Surrogate-model predictions

compound; symmetry; case; method; migration barrier [eV]
diamond-cubic elemental silicon; -; carbon–vacancy pair moving on the silicon sublattice, q=-1; ML-predicted HSE06; 2.71
4H-carborundum; -; oxygen–vacancy pair moving on the silicon sublattice, q=+2; ML-r²SCAN; 7.2
fluorite-type calcium difluoride; -; interstitial hafnium diffusion, q=+2; estimated r²SCAN; 2.07
zircon-type hafnium(IV) silicate; -; interstitial cadmium diffusion, q=+2; estimated r²SCAN; 0.14
polar orthorhombic hafnium(IV) oxide; -; interstitial copper diffusion, q=0; estimated r²SCAN; 1.2
wurtzite aluminium nitride; -; interstitial helium diffusion, q=+2; ML-r²SCAN; 1.75
Y3Al5O12; Ia-3d; I migration by the interstitial mechanism, garnet, charge -1; surrogate r²SCAN; 1.07
zinc blende ZnTe; -; iodine–vacancy pair moving on the tellurium sublattice, q=+1; ML-r²SCAN; 1.98
ZnO; P63mc; Ge migration by the vacancy mechanism, wurtzite, on Zn's site, paired with a vacancy of Zn, charge 0; ML-HSE06; 1.77
zinc blende cadmium(II) telluride; -; interstitial manganese diffusion, q=0; surrogate r²SCAN; 0.44
Ga2O3; C2/m; As migration by the vacancy mechanism, β-phase, on O's site, paired with a vacancy of O, charge -1; ML-HSE06; 3.73
β-trisilicon tetranitride; -; interstitial gallium diffusion, q=-1; ML-predicted r²SCAN; 0.19
bixbyite diindium trioxide; -; manganese–vacancy pair moving on the indium sublattice, q=-3; surrogate r²SCAN; 2.01
zinc blende ZnS; -; interstitial gallium diffusion, q=+1; ML-estimated HSE06; 0.96
zinc blende gallium(III) antimonide; -; nickel–vacancy pair moving on the gallium sublattice, q=+1; surrogate r²SCAN; 1.33